About these data: all values are estimated by a machine-learned model of the named method and are neither calculated nor measured. Some random noise has been added.

In this work, the film-substrate work of separation (including relaxation, with the impurity remaining on the surface where it is more stable) for Cu(001) on valentinite-type Sb2O3(100) with Cl at 3.8 atoms per nm² where the two meet (remark: this method failed a lab check: a work of adhesion's change between two substrates) at the ML-estimated r2SCAN+rVV10 level is 0.2 J/m².
Note that the ML-estimated r2SCAN work of separation (relaxed separated slabs minus the joined interface, per unit area, with the impurity on its preferred side) for rhombohedral trifluoride-type AlF3(01-12) coated with Al(111), with S at 1/3 monolayer coverage at the boundary (remark: not checked against measurements) is 0.3 J/m2.
The pair dissociation energy (energy needed to split the neutral pair into isolated neutral defects) for Si at a site normally held by P immediately neighbouring an interstitial Cu atom in zinc-blende GaP, according to ML-estimated HSE06, is 2.1 eV.
Result for Rh(001) bonded to ZnAl2O4(001) (spinel structure) with Cl at a coverage of 1/3 ML in between (remark: not checked against measurements), ML-estimated r2SCAN level, relaxed work of separation: about 0.14 J/m2.
Property: binding energy (cost of moving the two defects far apart, all species neutral); system: a defect pair in bulk 2H-MoS2 with the Mo interstitial next to the S monovacancy; ML-estimated HSE06 value: about 2.1 eV.
The ML-estimated HSE06 value of the interstitial detachment energy (cost of moving the added interstitial far from the cluster, all species neutral) for a single Sn2V defect in silicon with the Cl interstitial attached is about 3.4 eV.
Within the ML-estimated HSE06 approximation, the neutral-state binding energy for one Te atom in place of a host As atom immediately neighbouring the Pt-on-B substitution in zinc-blende BAs takes the value 0.47 eV.
Modelling a layer of TiN(001) on a substrate of Ta2C(01-12) (anti-CdI2 structure) with an amount of B equivalent to 0.38 ML sandwiched between them (remark: not checked against measurements) with ML-estimated r2SCAN, one finds that the relaxed film-substrate work of separation is about 2.1 J/m².
Our ML-estimated HSE06 estimate of the defect-defect binding energy for the nearest-neighbour pair of Al substituting for Sr and one B atom in an interstitial position in SrTiO3 (remark: all defects neutral) is about 1.1 eV.
Going by ML-estimated r2SCAN, the energy of segregation (dopant at the optimal interface site minus dopant in the semiconductor) for the Ge_Si substitutional defect at the plane of contact between TiIr (relaxed from COD 1523519) and Si(001) (remark: an idealized interface) should be 0.0 eV.
Evaluating the work of adhesion (energy per area to part the interface into relaxed surfaces, leaving the impurity where the energy is lower) for ZrN(001) (rock salt structure) coated with Ag(001), with 10.5 atoms of Cl per square nanometre at the boundary (remark: not checked against measurements) with ML-estimated r2SCAN gives 0.7 J/m2.
When the Ir(111)/Pt-ended delafossite-type PtCoO2(0001) stack with 2.1 atoms/nm² of S between the layers (remark: not checked against measurements) is treated with ML-estimated r2SCAN, the work of separation after relaxation is 3.57 J/m².
Property: impurity-modified work of separation; system: YF3(010) (β-YF3 structure) coated with Pt(111), with 1.8 atoms of B per square nanometre at the boundary (remark: not checked against measurements); ML-estimated r2SCAN value: 0.27 J/m².
Within the ML-estimated HSE06 approximation, the defect-pair binding energy for monolayer WS2 containing one Fe atom in place of a host W atom and an extra vanadium atom on the monolayer as nearest neighbours (remark: all defects neutral) takes the value about 3.9 eV.
